These calculated values have been blurred a little, so none is exact

{"formula": "Y2O3", "sg": "Ia-3", "case": "Sn migration by the interstitial mechanism, bixbyite, charge +4", "xc": "approximate hybrid DFT (HSE06)", "energy barrier for three-dimensional migration [eV]": 1.88}
{"formula": "rhombohedral Al2O3", "sg": "R-3c", "case": "vacancy-assisted diffusion of substitutional Zn on Al sites, corundum, -4 charge state", "xc": "approximate DFT (r2SCAN)", "remark": "The guest and the vacancy have formal charges of one sign, so they may repel, and be kept together only by the definition", "migration barrier along [1 2 -1] [eV]": 2.11}
{"formula": "CdTe", "sg": "F-43m", "case": "S migration by the interstitial mechanism, zinc-blende, charge 0", "xc": "approximate DFT (r2SCAN)", "remark": "The final single points moved r2SCAN's barrier by +0.14 eV, so it depends on the k-points, or on which electronic state a run finds", "energy barrier for three-dimensional migration [eV]": 0.11}
{"formula": "hexagonal SiC", "sg": "P63mc", "case": "vacancy-assisted diffusion of substitutional Te on Si sites, 4H, +1 charge state, unpaired electrons: 1", "xc": "approximate hybrid DFT (HSE06)", "migration energy in the (0 0 1) plane [eV]": 6.39}
{"formula": "cubic Y3Al5O12", "sg": "Ia-3d", "case": "Sb hopping between interstitial positions, garnet, -1 charge state", "xc": "approximate DFT (r2SCAN)", "remark": "In r2SCAN a form with the displaced host atom further from the guest, or the host further rearranged, lies up to 0.4 eV below the lowest compact form; The lowest form's or the saddle's largest moves, in the smaller cell and then in HSE06, add up to over 0.8 Å, so HSE06's value is less sure", "energy barrier for three-dimensional migration [eV]": 0.9}
{"formula": "cubic Sc2O3", "sg": "Ia-3", "case": "Hf hopping between interstitial positions, bixbyite, +4 charge state", "xc": "approximate hybrid DFT (HSE06)", "remark": "In r2SCAN another form that isn't compact lies up to 0.1 eV below the one that the barrier counts from", "energy barrier for three-dimensional migration [eV]": 2.69}
{"formula": "ZnSe", "case": "vacancy-assisted diffusion of substitutional S on Se sites, neutral", "xc": "approximate DFT (r2SCAN)", "energy barrier for three-dimensional migration [eV]": 1.89}